Predictions of a model fitted to DFT for real and hypothetical materials:

We ran ML-r2SCAN on TaPd5Pt6 intermetallic (Immm, orthorhombic) and found that its daylight transmission at 10 nm thickness is 17 %.
We ran ML-r2SCAN on Ir6SnGa5 intermetallic (Cmmm, orthorhombic) and found that its daylight transmission at 10 nm thickness is 31 %.
We ran ML-r2SCAN on Sr8YSc7Ge16Se8 (I-4m2, tetragonal) and found that its daylight transmission at 10 nm thickness is 36 %.
We ran ML-r2SCAN on La2IrPdGe4 (lanthanum iridium palladium germanide) (Amm2, orthorhombic) and found that its daylight transmission at 10 nm thickness is 33 %.
When Gd4MgRh intermetallic (F-43m, cubic) is calculated with ML-r2SCAN, the daylight transmission at 10 nm thickness is 26 %.
We ran ML-r2SCAN on ZrCr2Cu5 (I4/mmm) and found that its daylight transmission at 10 nm thickness is 21 %.
When MnNi8 (I4/mmm) is calculated with ML-r2SCAN, the daylight transmission at 10 nm thickness is 18 %.
We ran ML-r2SCAN on Ca2Al3Sn3 intermetallic (Pmmm, orthorhombic) and found that its daylight transmission at 10 nm thickness is 17 %.